Rough figures, taken from calculations and perturbed at random.

Based on approximate r²SCAN+rVV10, the separation work for Sr2TiO4(001) (K2NiF4 structure) covered by Rh(001) (remark: this method failed a lab check: a work of adhesion's change between two substrates) is estimated at 1.89 J/m².
Modelling a defect pair of scandium replacing gallium and phosphorus replacing nitrogen in wurtzite GaN with approximate HSE06, one finds that the metastable (4+/3+) transition level below the conduction band is 3.34 eV.
For reference, the approximate HSE06 migration barrier in all three dimensions for interstitial tin diffusion in C (#227, diamond-cubic, doubly positive) (remark: r2SCAN's barrier changed by -0.55 eV from the smaller supercell to the larger, so it may not be converged in the cell's size; In r2SCAN a form with the displaced host atom further from the guest, or the host further rearranged, lies up to 0.5 eV below the lowest compact form) is about 4.18 eV.
For interstitial iron diffusion in GeSi (#216, ordered zinc-blende, singly positive, unpaired electrons: 3) (remark: The search reached its limit of time before it had tried every likely hop, so a lower path is likelier than usual), we find the approximate HSE06 migration barrier in all three dimensions to be 0.6 eV.
Method: approximate r²SCAN+rVV10; property: ideal work of separation (W_sep); structure: the Bi2In4S9(100)/BaTe3(001) interface; value: about 0.18 J/m².
Going by approximate HSE06, the relative energy when substituting for Ge in the bulk-like region of Ge (main interface site = 0) for Sb_Ge at the GaAs/Ge(001) heterointerface (1.55×10¹⁴ per cm²) should be 0.1 eV.
If approximate r²SCAN is used for interstitial iron diffusion in LaAlO3 (lanthanum aluminum oxide) (#167, rhombohedral, triply positive, unpaired electrons: 3), the resulting activation barrier for 3D migration (upper bound) is 2.32 eV.
Going by approximate r²SCAN+rVV10 with HSE06 band edges, the ΔEv (La2O3 relative to TaON) for P-3m1 La2O3(01-11) on P21/c TaON(100) should be about -0.33 eV.
The approximate r²SCAN functional places the migration barrier in all three dimensions for interstitial silicon diffusion in AlAs (aluminum arsenide) (#216, zinc-blende, net charge 0) (remark: At the highest saddle the closed shell isn't the lowest electronic state; If the spin changes on the way, to 2 unpaired electrons, the barrier in r2SCAN could be as low as 0.52 eV) at about 0.38 eV.
